Estimates for ideal, clean interfaces

surrogate r2SCAN+rVV10 run on GaAs(110) (F-43m) on LaSF(001) (P4/nmm) finished: work per unit area to separate the interface into two free surfaces = 0.29 J/m^2
surrogate r2SCAN+rVV10 run on Ta2N(10-10) (P-31m) on ZrSiSe(001) (P4/nmm) finished: work per unit area to separate the interface into two free surfaces = 2.36 J/m^2
surrogate r2SCAN+rVV10 run on AlP(111)A (F-43m) on MgBr2(0001) (P-3m1) finished: work per unit area to separate the interface into two free surfaces = 0.29 J/m^2
surrogate r2SCAN+rVV10 run on Pm-3m Ba3SnO(111) on Fm-3m CaF2(111) (remark: this method failed a lab check: work of separation) finished: work per unit area to separate the interface into two free surfaces = 0.72 J/m^2